Values estimated by a neural network for real and hypothetical materials

interface between Ag(001) and Li3PO4(110) (lithiophosphate type) by ML-r2SCAN+rVV10 with HSE06 band edges => φBn 4.61 eV
interface between Cu(001) and AlF3(11−20) (rhombohedral trifluoride type) by ML-r2SCAN+rVV10 with HSE06 band edges => φBn 1.65 eV
interface between K(110) and ZnWO4(010) (wolframite type) by ML-r2SCAN+rVV10 with HSE06 band edges => φBn 0.18 eV
interface between Ag(001) and AlN(11−20) (wurtzite type) by ML-r2SCAN+rVV10 with HSE06 band edges => φBn 2.97 eV
interface between Pb(111) and MoO3(100) (molybdite type) by ML-r2SCAN+rVV10 with HSE06 band edges => φBn 0.42 eV
interface between Sr(001) and BaO-ended BaSnO3(001) (cubic perovskite type) by ML-r2SCAN+rVV10 with HSE06 band edges => φBn -0.74 eV
Ag(111) on Na2O(111) (antifluorite structure) by ML-r2SCAN+rVV10 with HSE06 band edges => φBn 2.49 eV
interface between Ta(110) and Li2SiO3(100) (lithium metasilicate type) by ML-r2SCAN+rVV10 with HSE06 band edges => φBn 2.06 eV
interface between Cu3Au(111) and Hf-ended SrHfO3(101) (orthorhombic perovskite type) by ML-r2SCAN+rVV10 with HSE06 band edges => φBn 2.77 eV
interface between CuZn(110) and InTaO4(010) (wolframite type) by ML-r2SCAN+rVV10 with HSE06 band edges => φBn 1.84 eV
interface between Rh(111) and MgTiO3(0001) (ilmenite type) by ML-r2SCAN+rVV10 with HSE06 band edges => φBn 2.28 eV
interface between Fe(110) and YF3(010) (β-YF3 type) by ML-r2SCAN+rVV10 with HSE06 band edges => φBn 3.59 eV
interface between Ni(111) and NaCl(001) (rock salt type) by ML-r2SCAN+rVV10 with HSE06 band edges => φBn 2.73 eV
Re(0001) on SiC(110) (zinc blende structure) by ML-r2SCAN+rVV10 with HSE06 band edges => φBn 0.61 eV
interface between Os(0001) and K-ended KMgF3(001) (cubic perovskite type) by ML-r2SCAN+rVV10 with HSE06 band edges => φBn 6.05 eV
interface between Pd(001) and ZnO(10−10) (wurtzite type) by ML-r2SCAN+rVV10 with HSE06 band edges => φBn 0.63 eV
TiN(001) on ZnGa2O4(001) (spinel structure) by ML-r2SCAN+rVV10 with HSE06 band edges => φBn 0.03 eV
TiN(001) on YF3(010) (β-YF3 structure) by ML-r2SCAN+rVV10 with HSE06 band edges => φBn 2.26 eV
Cr(110) on Pb-ended PbTiO3(100) (tetragonal perovskite structure) by ML-r2SCAN+rVV10 with HSE06 band edges => φBn 0.63 eV
interface between Ce(111) and Li3PO4(110) (lithiophosphate type) by ML-r2SCAN+rVV10 with HSE06 band edges => φBn 2.97 eV
interface between Y(0001) and AlN(10−10) (wurtzite type) by ML-r2SCAN+rVV10 with HSE06 band edges => φBn 2.38 eV
Co(0001) on SrF2(111) (fluorite structure) by ML-r2SCAN+rVV10 with HSE06 band edges => φBn 3.45 eV
Rh(001) on CuAlO2(01−12) (delafossite structure) by ML-r2SCAN+rVV10 with HSE06 band edges => φBn 2.07 eV
interface between Na(110) and GeO2(100) (rutile structure) by ML-r2SCAN+rVV10 with HSE06 band edges => φBn -0.34 eV